Machine-learning estimates, not calculations

compound, method, remark, result
Pm-3m AuZn(100) on Pm-3m BaMoO3(100), ML-r²SCAN+rVV10, -, work per unit area to separate the interface into two free surfaces 1.6 J/m^2
Ca-terminated CaZrO3(010)/La(001) interface, ML-r²SCAN+rVV10, this method failed a lab check: a work of adhesion's change between two substrates, reversible work per unit area to separate the interface into two free surfaces 1.1 J/m^2
P63/mmc Hf(10-11) on Fd-3m Ag2MoO4(111), ML-r²SCAN+rVV10, this method failed a lab check: work of separation, work per unit area to separate the interface into two free surfaces 4 J/m^2
film of PrPt2(100) [Fd-3m] on YRh2(100) [Fd-3m], ML-r²SCAN+rVV10, -, work per unit area to separate the interface into two free surfaces 4.4 J/m^2
film of Ag3Sn(001) [Pmmn] on Cu2HgSiS4(110) [Pmn21], ML-r²SCAN+rVV10, this method failed a lab check: work of separation, work per unit area to separate the interface into two free surfaces 0.7 J/m^2
film of YGa2(10-11) [P6/mmm] on ZrTe(10-11) [P-6m2], ML-r²SCAN+rVV10, -, work per unit area to separate the interface into two free surfaces 1.9 J/m^2
Pm-3m ZrIr3(100) on Pm-3m NbIr3(100), ML-r²SCAN+rVV10, -, work per unit area to separate the interface into two free surfaces 8 J/m^2
film of TiRe(100) [Pm-3m] on Ni3Sn4(20-1) [C2/m], ML-r²SCAN+rVV10, -, work per unit area to separate the interface into two free surfaces 3.9 J/m^2